Learned estimates of DFT results for real and hypothetical materials (not simulated directly):

- Ta2NiCo (P21/m): ML-r2SCAN meta-GGA R(650 nm) 57.3 %
- Pd12Ag3Au (P4/mmm): ML-r2SCAN meta-GGA R(650 nm) 67.6 %